Estimates, from a fitted model

# ML-estimated bandgap [eV]; ML-estimated volume per atom [Å³/atom]; ML-estimated heat conductivity [W/(m K)]; ML-estimated bulk modulus K [GPa]; ML-estimated fusion temperature [kelvins]
Sr2O3 is 4.17, 15.43, 2.75, 90, 1700
hexagonal In0.8Al0.2N (P63mc, #186) is 1.62, 14.25, 23.8, 140, 1800
CaSiAs2 is 1.53, 23.4, 5.0, 55, 1400
TmRbSiS4 is 3.54, 25.2, 1.25, 28, 1400
monoclinic GeIn2Te6Ag2 (Cc, #9) is 0.80, 31.4, 0.59, 29, 900
In0.92Ga0.08As is 0.48, 27.5, 9.7, 60, 1100
Gd2GeNiO6 is 3.94, 11.36, 3.12, 180, 2000
LaSeCl is 2.59, 25.9, 1.45, 62, 1600
Bi2Te2.94S0.06 is 0.18, 33.6, 1.28, 35, 850
WCu3S4 is 2.44, 20.3, 4.92, 41, 1300
CoV4CaO8 is 0.94, 10.66, 3.76, 160, 1900
Li0.8Zn0.2Ge1.83Ga0.17N3 is 3.59, 11.44, 13.9, 140, 1600
Al0.91Ga0.09As is 2.25, 22.6, 23.4, 74, 1700
Sr3Al2Se6 is 3.06, 27.5, 0.86, 38, 1300
Na1.5Li1.5BiO4 is 2.81, 11.77, 2.34, 65, 1100
Rb0.7LaTaN0.3O2 is 1.52, 16.95, 2.48, 110, 1900
Zn1.02Cu2.06Si0.41Sn0.0855Ge0.4845Se4 is 1.52, 21.6, 1.97, 68, 1200
GaEr4SbS9 is 2.17, 21.5, 0.84, 69, 1500
BaAl2Fe2O7 is 2.99, 14.31, 3.87, 100, 1900
CeMg3P3 is 0.89, 22.0, 3.18, 61, 1700
SrCd2N2 is 1.02, 16.16, 6.8, 100, 1400
TaSmSr2O6 is 4.44, 14.50, 2.10, 140, 2700
PbRb4Cl6 is 4.30, 33.9, 0.473, 14, 840
Yb1.94In0.06CdS4 is 2.42, 24.3, 2.22, 72, 1700
Fe0.85Pd0.15Se is 0.59, 18.99, 2.32, 38, 1100
Fe0.1632Cd0.0068ZrSe2 is 0.46, 23.9, 2.09, 49, 1600
Rb0.25Cs0.75HgSbSe3 is 1.71, 32.2, 0.314, 18, 790
IrGa3NdS8 is 2.07, 21.2, 1.26, 57, 1400
Sn2Cu4Zn5K2S12 is 1.84, 21.1, 1.20, 52, 1200
LaHoTl4Mo4O17 is 3.25, 16.68, 1.16, 49, 1200
Tl4TiSe4O4 is 1.20, 22.5, 0.63, 32, 780
Cs2PbBr0.46Cl5.54 is 2.91, 32.3, 0.479, 11, 700